* In(101) on Sc2O3(110) (bixbyite structure): ML-r2SCAN+rVV10 (remark: this method failed a lab check) work of separation 0.71 J/m2
* Au(111) (Fm-3m) on top of Na2HgO2(001) (I4/mmm): ML-r2SCAN+rVV10 (remark: this method failed a lab check) work of separation 0.53 J/m2
* Cr3RuN [Pm-3m, No. 221], pair of Ru_N and N_Ru antisite defects, charge: 0: ML-r²SCAN site-exchange energy for two neighboring atoms 3.87 eV
* Cd(PO3)2·4H2O [Fdd2, No. 43]: ML-r2SCAN+rVV10 E_form -1.59 eV per atom
* amorphous CaTeSe (atomic ratio Ca:Te:Se = 36:36:28): ML-r2SCAN+rVV10 (remark: a learned potential made the glass) tensile modulus 31.3 GPa
* Sc4GeSeS2 [P2/m, No. 10]: ML-HSE06 predicted E_gap 0.00 eV
* Zr5In4C4 [P-3m1, No. 164], (10-10) surface plane: ML-r²SCAN surface energy 1.48 J/m2
* Zr [P6_3/mmc, No. 194], isolated Sn solute atom: ML-r²SCAN heat of solution ΔH_sol from the pure element -1.29 eV